These calculated values have been blurred a little, so none is exact.

Evaluating the segregation energy per defect for a Σ11(113) GB in Co with interstitial H at site 1 with approximate r²SCAN (Ansatz, relaxing) gives about -0.1 eV.
Approximate r2SCAN | vacancy-assisted diffusion of substitutional Re on Al sites in Al (Fm-3m, fcc) (remark: The lowest form has the vacancy as far from the guest as the definition allows, so they may repel, and be kept together only by the definition) | migration barrier (in all three dimensions) | about 3.50 eV
Here the free energy of segregation to grain boundaries for Te in Pt at 450 K is given by approximate r2SCAN as about -0.92 eV.
With exchange and correlation described by approximate HSE06, the partition energy (inside Si0.75Ge0.25 less inside Si) for Bi in place of Ge or Si at the interface of Si0.75Ge0.25 on Si(001) (1.69×10¹⁴ per cm²) (remark: the alloy is an ordered stand-in) is about 0.04 eV.
Here the upper bound on the migration barrier (within the (0 1 0) plane) for W migration by the vacancy mechanism in HfO2 (Pca21, polar orthorhombic, on Hf's site, paired with a vacancy of Hf, charge -2) is given by approximate r2SCAN as 3.1 eV.
Approximate PBE0 puts the binding energy (positive if they attract) (v_O(+2) + H_i(+1) → v_O–H_i(+3)) for a pair made of a vacancy on the O sublattice and interstitial H in zircon (ZrSiO4) at about 0.02 eV.
Within approximate r2SCAN, the free energy of segregation to grain boundaries for As in the Ti matrix (T = 900 K) comes to about -0.69 eV.
The electron barrier from the first layer into the second for the Al0.375Ga0.625As0.6875P0.3125/GaAs heterojunction, strained to GaAs (110), according to approximate HSE06 + spin-orbit coupling, is about 0.09 eV.
The energy relative to the main interface site (in place of In, in the third atomic layer of InP) obtained with approximate HSE06 for Sc in place of Ga or In at the interface of In0.5Ga0.5As on InP(001) (1.43×10¹⁴ per cm²) is 0.01 eV.
The short answer is that the approximate HSE06 energy relative to the main interface site (in place of Ga, in the first atomic layer of Al0.5Ga0.5As) for Fe substituting for Al or Ga at the Al0.5Ga0.5As/GaAs(001) interface (1.56×10¹⁴ per cm²) is about 0.05 eV.
